According to ML-r2SCAN+rVV10, Li21V7SiSn2Se32 in I-42m has a mh* of 7.2 m_e.
According to ML-DFT-r2SCAN, Ca6IrOsO12 in P-421c has a mh* of 9.4 m_e.
At the ML-DFT-r2SCAN level, Sm6GaPa3O18 in P1 shows a mh* of 3.6 m_e.
At the ML-r2SCAN+rVV10 level, Si13H12AgN3O3 in P-1 shows a mh* of 2.30 m_e.
At the ML-r2SCAN+rVV10 level, RbTaH2Br4Cl4 in P-1 shows a mh* of 3.5 m_e.
According to ML-DFT-r2SCAN, FrBaCdAsF10 in R-3m has a mh* of 5.9 m_e.
At the ML-DFT-r2SCAN level, NaSr3SbO6 in R-3c shows a mh* of 4.1 m_e.
At the ML-r2SCAN+rVV10 level, C22H16CuN10O6 in R3m shows a mh* of 17.3 m_e.
According to ML-r2SCAN+rVV10, Rb2TbP2S7 in C2/m has a mh* of 1.92 m_e.
According to an ML model of a calculation of effective masses (r2SCAN on HSE06's structure, without spin-orbit coupling), C26H42Cl4N4O in P1 has an average effective mass of holes of 17.4 m_e.
At the ML-r2SCAN+rVV10 level, C7H5N5OTi in P-1 shows a mh* of 5.7 m_e.
At the ML-r2SCAN+rVV10 level, Sr2GaSbSe5 in Cmc21 shows a mh* of 0.63 m_e.